Estimates, from a fitted model

Columns: ML-estimated formation enthalpy [eV/atom]; ML-estimated thermal conductivity [W m⁻¹ K⁻¹]
Cu1.92O0.765Se0.135N0.18 is -0.36 1.62
Sn3GeF8 is -2.3 1.05
TaI5 is -0.47 0.69
Ca1.96Ba0.04As2O7 is -2.4 3.19
Eu-Pt compound EuPt5 is -0.52 28.2
strontium zinc rhenium oxide Sr2Zn1.85Re0.15O6 is -2.1 2.02
DyAs3S4 is -0.8 1.44
cubic CCd (Pm-3m) is 0.66 22.1
RbF0.8Cl0.2 is -2.7 1.42
bismuth cobalt scandium selenide Bi2Co2Sc2Se9 is -0.8 1.08
potassium sodium nitride K2NaN is 0.14 2.21
TlSbS3 is -0.27 0.77
aluminum nickel germanide Al3Ni12Ge is -0.39 17.9
dysprosium titanium cobalt oxide DyTi0.05Co0.95O2.992 is -2.7 3.69
Mg2Tl3AgSb4Se10 is -0.51 0.407
TmSiHO4 is -3.1 3.57
cesium iron bromide Cs2FeBr4 is -1.6 0.66
gadolinium cobalt nickel oxide GdCo0.3Ni0.7O2.968 is -2.5 3.54
Ba4Br2O3 is -2.9 1.34
K3SIO8 is -1.5 0.96
Ba(HS)2 is -1.1 2.27
tantalum oxide TaO4 is -2.0 4.40
orthorhombic magnesium silicide Mg2Si3 (Pnnm) is -0.05 8.8
GeB4Pb8O16 is -1.8 1.21